Machine-learning estimates, not calculations

| crystal | theory | remark | interfacial work of separation [J/m^2] |
|---|---|---|---|
| cubic BaSnO3(110) on top of monoclinic ScTaO4(110) | ML-estimated r²SCAN+rVV10 | - | 1.9 |
| tetragonal Ta2Ni(110) on top of corundum-type Cr2O3(0001) | ML-estimated r²SCAN+rVV10 | this method failed a lab check: work of separation | 4.5 |